Estimates, from a fitted model

Columns: ML-estimated refractive index; ML-estimated room-temperature thermal conductivity [W m⁻¹ K⁻¹]; ML-estimated highest phonon frequency [cm⁻¹]; ML-estimated polycrystalline bulk modulus [gigapascals]; ML-estimated Young's modulus [GPa]
NaLi0.96K0.04In2F8 1.43 2.25 543 59 65
RbNiI3 2.11 0.67 209 15.7 18.6
Sc2CuH4O2F8 1.46 2.33 1987 38.6 58
ScClO4 1.64 3.10 1063 34.1 48.1
NaCr(BiO3)2 2.25 1.44 826 51 60
AsCl5 1.80 1.33 470 7.6 11.5
SbCO3 1.91 2.22 1440 26.2 36.9
NdHSeO5 1.77 1.67 1711 75 85
PbAlVO6 2.29 3.80 879 142 165
CdPr2O4 2.14 2.31 554 119 122
Sr0.05Mg1.95V2O7 1.94 2.66 998 82 114
ordered Al1.25In0.75O3 1.85 8.9 780 202 263
CsSCO 1.69 0.93 1808 14.7 15.5
Yb2Mn2SbHO8 2.05 2.92 1167 137 149
Rb0.9Cs0.1F (Fm-3m, no. 225) 1.41 1.25 182 27.5 32.7
Mg7Si3O12H2 1.65 4.64 1765 107 180
Fe2Br3O10 1.98 3.16 896 29.2 45.4
Sr(HO)2 1.58 8.1 3942 31.8 48.4
RbCr3Cu4O9 2.52 3.13 681 110 129
Cs4Ta6O17 2.02 1.83 913 96 141
KTlPtCl5 1.85 0.65 327 14.9 17.3
R-3c K3NaFe0.92Au0.08Cl6 1.60 0.92 283 22.1 26.4
CsBrCl2 1.68 0.481 328 9.0 11.3
P4/mbm Pb2CCl2S3 2.50 0.64 1184 29.2 29.5
CaF2H4O2 1.45 2.11 2958 38.2 46.3
Ag2H4WS6 2.34 0.71 1754 18.1 19.1
Ba4CsP3O12 1.69 1.73 1076 59 71
Sr2Ti2GeO8 2.03 1.69 866 114 130
Pr2FeMnO6 2.48 2.93 636 152 172
KNiSi2O6 (P2_12_12_1, no. 19) 1.64 3.34 1119 58 88
RbMnCl3 1.67 1.17 264 24.1 29.6
Cu(ClCOs)2 2.72 3.33 1129 69 67